The (01-13) surface of Ti4Al4C7 in P-3m1 was studied in an ML model of the study of adsorption in HSE06+D4 (starting from r²SCAN's structures), where its hydrogen adsorption energy E$_{ads}$ at the HSE06-D4 level equals -1.29 eV.

Within an ML model of the study of adsorption in HSE06+D4 (starting from r²SCAN's structures), a (10$\bar{1}$0) slab of trigonal LaYCu$_2$Ge$_2$ in #164 is found to have a sulfur adsorption energy E$_{ads}$ at the HSE06-D4 level of -3.12 eV.

Within ML-RPBE, a (112) slab of tetragonal Ti$_3$Co$_4$Al in #123 is found to have a ΔE$_{ads}$(OH) at the RPBE level of -1.52 eV.

A (100) slab of cubic PbBi in #221 was studied in an ML model of the study of adsorption in HSE06 (starting from r²SCAN's structures), where its CO adsorption energy (HSE06) equals 0.02 eV.

Within an ML model of the study of adsorption in HSE06+D4 (starting from r²SCAN's structures), a (001) slab of tetragonal Sc$_2$BN$_2$ in #139 is found to have an oxygen adsorption energy E$_{ads}$ at the HSE06-D4 level of -0.71 eV.

A (321) slab of cubic SrO$_4$F$_{12}$ in #204 was studied in ML-DFT (r2SCAN), where its E$_{ads}$ of OOH (r2SCAN) equals 4.49 eV.

A (110) slab of orthorhombic Cu$_2$GeO$_3$ in #44 was studied in ML-RPBE, where its E$_{ads}$(C) from RPBE equals 4.08 eV.

A (103) slab of orthorhombic PbSr$_3$Te$_2$ in #71 was studied in ML-RPBE, where its E$_{ads}$(S) from RPBE equals -1.06 eV.

A (010) slab of triclinic Zn$_2$Cd$_2$Sn$_2$Te$_3$Se$_3$ in #2 was studied in an ML model of the study of adsorption in HSE06+D4 (starting from r²SCAN+rVV10's structures), where its oxygen adsorption energy E$_{ads}$ at the HSE06-D4 level equals 1.58 eV.

The (111) surface of MgAlAu6 in Fm-3m was studied in ML-DFT (r2SCAN), where its ΔE_F* (r2SCAN) equals -1.29 eV.

Within an ML model of the study of adsorption in HSE06+D4 (starting from r²SCAN's structures), a (001) slab of orthorhombic Y$_2$MnNi$_2$ in #71 is found to have a sulfur adsorption energy E$_{ads}$ at the HSE06-D4 level of -3.53 eV.

A (10$\bar{1}$1) slab of hexagonal Zr$_3$Pt$_3$Al$_2$ in #193 was studied in an ML model of the study of adsorption in HSE06+D4 (starting from r²SCAN's structures), where its oxygen adsorption energy E$_{ads}$ at the HSE06-D4 level equals -2.75 eV.

Within an ML model of the study of adsorption in HSE06+D4 (starting from r²SCAN's structures), the (112) surface of Ta12Re4SiGe3 in P4/nbm is found to have a hydrogen adsorption energy E$_{ads}$ at the HSE06-D4 level of -1.35 eV.

A (110) slab of cubic Fe$_3$PtGa$_4$ in #229 was studied in an ML model of the study of adsorption in HSE06+D4 (starting from r²SCAN+rVV10's structures), where its hydrogen adsorption energy E$_{ads}$ at the HSE06-D4 level equals -0.38 eV.

A (001) slab of tetragonal Sr$_2$Zn$_3$SnGe$_4$ in #115 was studied in an ML model of the study of adsorption in HSE06+D4 (starting from r²SCAN+rVV10's structures), where its sulfur adsorption energy E$_{ads}$ at the HSE06-D4 level equals -1.38 eV.

Within ML-DFT (r2SCAN), the (11-22) surface of BaSiTeO6 in P312 is found to have an E$_{ads}$ of H$_2$O (r2SCAN) of -1.23 eV.

Within ML-DFT (r2SCAN), a (131) slab of monoclinic MgZr$_5$GaCo in #12 is found to have an E$_{ads}$ of H$_2$O (r2SCAN) of -1.08 eV.

A (111) slab of cubic Ti$_{16}$Se$_7$ in #217 was studied in ML-DFT (r2SCAN), where its ΔE_H* (r2SCAN) equals -1.40 eV.

The (001) surface of Ba2Sc6Si6Ir3 in P-42m was studied in ML-RPBE, where its E$_{ads}$(H) from RPBE equals -0.20 eV.

The (10-12) surface of Y2SiI2 in P-3m1 was studied in ML-RPBE, where its E$_{ads}$(C) from RPBE equals 3.10 eV.

Within an ML model of the study of adsorption in HSE06 (starting from r²SCAN's structures), a (210) slab of tetragonal NbTe$_4$ in #124 is found to have a hybrid-DFT (HSE06) adsorption energy for *H of 0.32 eV.

A (21$\bar{3}$1) slab of rhombohedral AuZnBi in #166 was studied in ML-RPBE, where its E$_{ads}$(H) from RPBE equals 0.36 eV.

Within ML-DFT (r2SCAN), a (31$\bar{1}$) slab of monoclinic Sc$_2$Th$_2$N$_3$ in #12 is found to have a ΔE_H* (r2SCAN) of -1.00 eV.

Within an ML model of the study of adsorption in HSE06+D4 (starting from r²SCAN's structures), a (001) slab of orthorhombic Mn$_4$C$_3$ in #28 is found to have a hydrogen adsorption energy E$_{ads}$ at the HSE06-D4 level of -0.65 eV.

Within an ML model of the study of adsorption in HSE06+D4 (starting from r²SCAN's structures), the (010) surface of BaPrAlO4 in Cmcm is found to have an E$_{ads}$ of OH (HSE06+D4) of 1.29 eV.

A (01$\bar{1}$1) slab of trigonal Ti$_2$Bi$_2$N in #164 was studied in ML-RPBE, where its E$_{ads}$(H) from RPBE equals 0.08 eV.

A (110) slab of cubic W$_3$Si in #225 was studied in ML-RPBE, where its ΔE$_{ads}$(CO) at the RPBE level equals -1.80 eV.

Within ML-RPBE, a (110) slab of orthorhombic Ir$_6$RhAl$_5$ in #71 is found to have an E$_{ads}$(H) from RPBE of -0.58 eV.

A (001) slab of orthorhombic Co$_3$Be$_2$B in #63 was studied in ML-DFT (r2SCAN), where its ΔE_H* (r2SCAN) equals -0.72 eV.

Within an ML model of the study of adsorption in HSE06 (starting from r²SCAN's structures), the (110) surface of Sr2Ag3Sn5 in Ibam is found to have a hybrid-DFT (HSE06) adsorption energy for *H of -0.02 eV.

The (100) surface of Nb6MoCu in P4/mmm was studied in an ML model of the study of adsorption in HSE06+D4 (starting from r²SCAN's structures), where its hydrogen adsorption energy E$_{ads}$ at the HSE06-D4 level equals -1.20 eV.

Within ML-RPBE, a (001) slab of orthorhombic ZrCdInCuPd$_2$S$_7$ in #71 is found to have an E$_{ads}$(N) from RPBE of 1.64 eV.